A fitted model's guesses for materials that may not exist (not calculations):

We ran ML-DFT (r2SCAN) on hexagonal Sc$_{3}$Ni$_{7}$Si$_{2}$ (space group No. 194) and found that its shear modulus μ is 87 GPa.
When BaSn2TeSe8 (space group P1) is calculated with an ML model of an optimally tuned hybrid with spin-orbit coupling, the predicted energy band gap is 1.81 eV.
We ran ML-DFT (r2SCAN) on cubic CaPa$_{3}$Cl$_{14}$F$_{3}$ (space group No. 215) and found that its static dielectric constant ε$_{0}$ is 7.8.
When a niobium-for-tungsten substitution in monoclinic AgInW$_{2}$O$_{8}$ (silver indium tungstate) (space group No. 13) is calculated with ML-r2SCAN with HSE06 band edges (remark: further charges may be stable), the ε(-/0) − E$_{v}$ is 0.81 eV.
When the (201) monoclinic Nd$_{5}$O$_{2}$NS$_{4}$ surface (space group No. 12) (from the bulk band edges) is calculated with ML-DFT (r2SCAN) (remark: 4f levels left out), the ionization potential (IP) is 4.99 eV.
We ran ML-HSE06 with spin–orbit coupling on HgSe/InAs on InAs(001) (remark: this method failed a lab check) and found that its barrier height for holes going from the first layer to the second layer is -0.15 eV.
When monoclinic Sr$_{2}$Mg$_{6}$Zn (space group No. 12) is calculated with ML-r2SCAN+rVV10, the plasma frequency is 4.33 eV.
We ran ML-DFT (r2SCAN) on the (130) orthorhombic ScMg$_{8}$ surface (space group No. 63) and found that its WF is 3.66 eV.
We ran ML-HSE06 with spin–orbit coupling on the GaAsSb (Sb fraction 0.3125)–ZnS$_{0.625}$Se$_{0.1875}$Te$_{0.1875}$ heterointerface on Si$_{0.25}$Ge$_{0.75}$(001) (remark: this method failed a lab check) and found that its barrier height for electrons going from the first layer to the second layer is 0.11 eV.
When the Cu (111)/Si$_{3}$N$_{4}$ (0001) (β-silicon nitride structure) interface is calculated with ML-r2SCAN+rVV10 (remark: this method failed a lab check), the work of interfacial separation per unit area is 1.70 J m-2.
When single-layer MoSSe (S side down)/Sn (100) is calculated with ML-r2SCAN+rVV10 with HSE06 band edges (remark: this method failed a lab check), the n-type Schottky barrier height is 0.35 eV.
We ran ML-DFT (r2SCAN) on orthorhombic Ba$_{3}$PdCd$_{3}$ (space group No. 44) and found that its resistivity ρ at 300 K is 77 μΩ-cm.
We ran ML-r2SCAN+rVV10 with HSE06 band edges on R-3m Al4C3(0001) on P63/mmc LaTeF(0001) and found that its barrier height for holes going from the film to the substrate is -0.18 eV.
When a platinum-for-zinc substitution in rhombohedral YZnPO (space group No. 166) is calculated with ML-r2SCAN with HSE06 band edges (remark: further charges may be stable), the ε(0/+) − E$_{v}$ is 0.35 eV.
When the Cu (111)/PdCoO$_{2}$ (01$\bar{1}$2) (delafossite structure) interface is calculated with ML-r2SCAN+rVV10 (remark: this method failed a lab check), the work of interfacial separation per unit area is 2.11 J m-2.
When a neutral copper vacancy defect in tetragonal Sr$_{2}$Cu$_{2}$In$_{2}$OI$_{2}$ (space group No. 139) (Cu-rich) is calculated with ML-DFT (r2SCAN), the E$_{form}$ is -0.09 eV.
When triclinic C$_{9}$H$_{10}$N$_{4}$O$_{4}$ (space group No. 2) (for T = 300 K) is calculated with ML-DFT (r2SCAN), the lattice contribution to thermal conductivity in the isotopically pure limit is 1.61 W/mK.
When amorphous Co41In32Ga27 oxide is calculated with ML-r2SCAN+rVV10 (remark: a learned potential made the glass), the material density is 5.97 g/cm3.
We ran ML-r2SCAN+rVV10 on cubic GaN (111)A deposited on tetragonal AgAuF$_{4}$ (101) (remark: this method failed a lab check) and found that its interface separation energy is 2.89 J m-2.
We ran ML-r2SCAN with HSE06 band edges on a fluorine-for-oxygen substitution in triclinic NaPr(SeO$_{4}$)$_{2}$ (space group No. 2) (remark: further charges may be stable; 4f levels left out) and found that its ε(0/+) − E$_{v}$ is 2.68 eV.
When the ErPt$_{3}$/Cd$_{2}$SeTe (001) contact is calculated with ML-r2SCAN with HSE06 band edges (remark: this method failed a lab check; 4f levels left out), the n-type Schottky barrier height is -0.02 eV.
When the (210) cubic Eu$_{6}$Tl$_{4}$VAu$_{3}$ surface (space group No. 216) is calculated with ML-DFT (r2SCAN), the E$_{surf}$ is 0.76 J m-2.
We ran ML-DFT (r2SCAN) on tetragonal Pd$_{5}$Cu$_{2}$In (space group No. 139) and found that its bulk modulus B is 168 GPa.
When triclinic Sr$_{3}$O$_{2}$(PO$_{4}$) (space group No. 2) is calculated with ML-hybrid DFT (HSE06), the predicted energy band gap is 3.56 eV.